β-Al1.5Ga0.5O3/β-Ga2O3 on β-Al0.25Ga1.75O3(−201) was studied in an ML model of a dielectric-dependent hybrid + spin-orbit coupling (remark: this method failed a lab check), where its conduction band step from β-Al1.5Ga0.5O3 to β-Ga2O3 equals -1.24 eV.
orthorhombic intermetallic YAlGaCu (Cmcm, orthorhombic) was studied in ML-r2SCAN, where its bulk modulus B equals 92 GPa.
Within ML-r2SCAN+U, cubic yttrium protactinium fluoride YPaF6 (Fm-3m, cubic) is found to have an electron band mass of 1.27 mₑ.
Within ML-r2SCAN, trigonal CuAsNbO6 (P-31c, trigonal) (remark: without LO-TO splitting) is found to have a highest Γ-point phonon frequency of 740 cm^-1.
monoclinic barium aluminum germanide BaAl2Ge (C2/m, monoclinic) was studied in ML-r2SCAN, where its shear modulus G equals 35.1 GPa.
(Al,V)O_x-inserted amorphous SiO2/HfO2 (inserted cations: 50% Al, 50% V) was studied in ML-r2SCAN (remark: a learned potential made the glass; this method failed a lab check; the HfO2 is largely crystalline), where its ΔV_th equals 0.029 V.
Within ML-r2SCAN, amorphous SiO2/HfO2 with an oxide layer of 75% Nd and 25% Ta (remark: a learned potential made the glass; this method failed a lab check; the HfO2 is largely crystalline) is found to have a ΔV_th of -0.426 V.
Na_i in rhombohedral Na3NSeO3 (R3c, rhombohedral) was studied in ML-r2SCAN with HSE06 band edges (remark: further charges may be stable), where its transition level ε(+/0) measured from the VBM equals 3.83 eV.
Within ML-r2SCAN+rVV10 with HSE06 band edges, Ag(111)/single-layer ZrSe3 (remark: this method failed a lab check) is found to have a φ_Bn of 0.32 eV.
Within ML-r2SCAN, Sr2O(CN2) (C2/c) is found to have an electron band mass of 0.91 mₑ.
Within ML-RPBE, a (001)-oriented orthorhombic intermetallic Li4Y3Co surface (Immm, orthorhombic) is found to have a RPBE ΔE_ads(*H) of -0.68 eV.
Within ML-r2SCAN with HSE06 band edges, a GdB6/Cd2SeTe(001) stack (remark: this method failed a lab check; 4f levels left out) is found to have a φ_Bn of -0.13 eV.
Na_Ca in trigonal calcium indium sulfide Ca3In2S4 (P-3m1, trigonal) (under the most favorable growth conditions for the defect) was studied in ML-r2SCAN+rVV10 with HSE06 band edges (remark: further charges may be stable), where its formation energy for E_F in the middle of the band gap equals -0.41 eV.
Within ML-r2SCAN+rVV10 with HSE06 band edges, Fe(110)/MgCO3(10−14) is found to have a φ_Bn of 2.51 eV.
Rb2Tl2IrO4 (C2/m) was studied in ML-HSE06, where its predicted band gap E_g equals 1.39 eV.
monoclinic intermetallic FeCoPt2 (P2_1/c, monoclinic) was studied in ML-r2SCAN, where its ħω_p equals 4.97 eV.
Within ML-HSE06 + spin-orbit coupling, the junction between Si and In0.0625Al0.625Ga0.3125As0.4375Sb0.5625 on a (001) Si substrate (remark: this method failed a lab check) is found to have a valence band step from In0.0625Al0.625Ga0.3125As0.4375Sb0.5625 to Si of -0.90 eV.
Within ML-r2SCAN+rVV10, Cr(110)/ZnTiO3(0001) (remark: this method failed a lab check) is found to have a W_sep of 1.53 J/m2.
Within ML-HSE06 + spin-orbit coupling, the junction between Al0.3125Ga0.6875As0.3125Sb0.6875 and InxGa1−xSb (x = 0.0625) on a (001) InAs substrate (remark: this method failed a lab check) is found to have a conduction band step from Al0.3125Ga0.6875As0.3125Sb0.6875 to In0.0625Ga0.9375Sb of -0.01 eV.
Sm5V3Mn12 (C2/c) was studied in ML-r2SCAN+U, where its formation energy per atom equals -0.06 eV per atom.
AuAl2(111)/single-layer MoTe2 was studied in ML-r2SCAN+rVV10 with HSE06 band edges (remark: this method failed a lab check), where its φ_Bn equals 0.54 eV.
N_Se in monoclinic Zn3SeS2 (Cc, monoclinic) was studied in ML-HSE06 (remark: further charges may be stable), where its transition level ε(0/−) measured from the VBM equals 0.11 eV.
Se-Si glass (31 at.% Si, balance Se) was studied in an ML model of a learned potential, where its density equals 3.05 g/cm³.
Within ML-HSE06, hexagonal cesium rubidium sodium phosphide CsRbNa4P2 (P-6m2, hexagonal) is found to have a predicted band gap E_g of 0.81 eV.
Within ML-r2SCAN+rVV10, R-3m Bi2Se3(0001) on I41/a BaMoO4(001) (remark: this method failed a lab check) is found to have a W_sep of 0.30 J/m2.
Hf(0001)/α-silicon nitride-structured Si3N4(10−10) was studied in ML-r2SCAN+rVV10 (remark: this method failed a lab check), where its W_sep equals 3.80 J/m2.
Within ML-r2SCAN, tetragonal Fr2GeCl5 (P4/mmm, tetragonal) is found to have a predicted band gap E_g of 0.60 eV.
Within ML-r2SCAN+rVV10 with HSE06 band edges, P63mc ZnO(10-10) on P-31m CaSb2O6(10-12) is found to have a valence band step from CaSb2O6 to ZnO of 1.55 eV.
Within ML-r2SCAN+rVV10, a (013)-oriented orthorhombic calcium aluminum phosphide Ca3AlP3 surface (Pnc2, orthorhombic) (from the bulk band edges) is found to have an ionisation energy of 3.65 eV.
a (110)-oriented cubic intermetallic SmCd surface (Pm-3m, cubic) was studied in ML-r2SCAN, where its surface formation energy equals 0.95 J/m2.
Within ML-r2SCAN+rVV10, Y-doped Ga2O3 glass (14 cation % Y) (remark: a learned potential made the glass) is found to have a ΔE_f of -2.27 eV per atom.
the ZrTi–HfO2 interface was studied in ML-r2SCAN (remark: a learned potential made the glass), where its unrelaxed W_ad equals 4.01 J/m2.